- Ca9Be3Cu10Si5S9 [Pm]: ML-HSE06 with spin-orbit coupling estimated energy band gap 0.3 eV